# Machine-learning estimates (not first-principles results)

SrEuI₂Br₂ [C2]
functional: ML-r2SCAN+U
T_ord (mean field): 2.43 K

Y2CuSiO6 [P21/c]
functional: ML-r2SCAN+U
T_ord (mean field): 13.1 K